Estimates for ideal, clean interfaces

formula, method, ideal work of separation [J/m^2]
α-V3S(110) covered by ε-Ni3N(0001), estimated r²SCAN+rVV10, 3.9